Estimates, from a fitted model

This thesis concerns Na1.7Ag0.3MoO4, which has an ML-estimated static dielectric constant of 8.5.